Surrogate-model predictions

RhSi(111) (P213) covered by Ca(111) (Fm-3m); ML-predicted r2SCAN+rVV10; work of separation 3.2 J/m²
Fm-3m Ir(110) on Fm-3m CoSi2(111); ML-predicted r2SCAN+rVV10; work of separation 4.7 J/m²
NdS(100) (Fm-3m) covered by PrCd(100) (Pm-3m); ML-predicted r2SCAN+rVV10; work of separation 1.2 J/m²
WC(11-20) (P-6m2) covered by CrB(010) (Cmcm); ML-predicted r2SCAN+rVV10; work of separation 5.7 J/m²
GaN(10-10) (P63mc) covered by WTe2(001) (Pmn21); ML-predicted r2SCAN+rVV10 (remark: this method failed a lab check: work of separation); work of separation 0.4 J/m²
LaRh2(111) (Fd-3m) covered by Pt(111) (Fm-3m); ML-predicted r2SCAN+rVV10; work of separation 3.8 J/m²
WP2(111) (Cmc21) covered by Be(0001) (P63/mmc); ML-predicted r2SCAN+rVV10; work of separation 2.5 J/m²
Nb(100) (Im-3m) covered by Nb3Se4(10-10) (P63/m); ML-predicted r2SCAN+rVV10; work of separation 2.3 J/m²
GaAsO4(01-12) (P3121) covered by CaO(100) (Fm-3m); ML-predicted r2SCAN+rVV10; work of separation 0.8 J/m²
Rb2CaH4(001) (I4/mmm) covered by AlSb(110) (F-43m); ML-predicted r2SCAN+rVV10; work of separation 0.3 J/m²
RuSi(110) (P213) covered by ZnV2O6(10-1) (C2/m); ML-predicted r2SCAN+rVV10; work of separation 1.4 J/m²
Rb2PbCl6(110) (Fm-3m) covered by Mo3Te4(01-12) (R-3); ML-predicted r2SCAN+rVV10 (remark: this method failed a lab check: work of separation); work of separation 0.7 J/m²
Mg2PN3(100) (Cmc21) covered by Ti5Al2C3(0001) (R-3m); ML-predicted r2SCAN+rVV10 (remark: this method failed a lab check: work of separation); work of separation 1.6 J/m²
AgGaS2(110) (I-42d) covered by Ru(10-10) (P63/mmc); ML-predicted r2SCAN+rVV10 (remark: this method failed a lab check: work of separation); work of separation 2.4 J/m²
Cmcm ZrSi2(010) on P4/mmm Ba2Nb5O9(001); ML-predicted r2SCAN+rVV10; work of separation 2 J/m²
Co2MnSi(111) (Fm-3m) covered by TaAs(001) (I41md); ML-predicted r2SCAN+rVV10; work of separation 4.9 J/m²
Fm-3m YH2(111) on P4/nmm BaHBr(001); ML-predicted r2SCAN+rVV10 (remark: this method failed a lab check: work of separation); work of separation 0.3 J/m²
Sc(0001) on Pb-ended PbTiO3(100); ML-predicted r2SCAN+rVV10 (remark: this method failed a lab check: a work of adhesion's change between two substrates); work of separation 1.9 J/m²
BiGaO3(001) (Pcca) covered by ScGe(111) (Cmcm); ML-predicted r2SCAN+rVV10 (remark: this method failed a lab check: work of separation); work of separation 1.3 J/m²
Y3Ge4(001) (Cmcm) covered by Ni5Ge3(110) (C2); ML-predicted r2SCAN+rVV10; work of separation 2.6 J/m²
Pmmn Cu3Al(100) on Pm-3m Ni3Ge(110); ML-predicted r2SCAN+rVV10; work of separation 3.8 J/m²
Pmmn Cu3Al(100) on Im-3m Li(100); ML-predicted r2SCAN+rVV10; work of separation 1.8 J/m²
ZnPdF6(0001) (R-3) covered by Co(110) (Fm-3m); ML-predicted r2SCAN+rVV10 (remark: this method failed a lab check: work of separation); work of separation 3.1 J/m²
Ba2SnO4(001) (I4/mmm) covered by SrZn2P2(0001) (P-3m1); ML-predicted r2SCAN+rVV10; work of separation 0.8 J/m²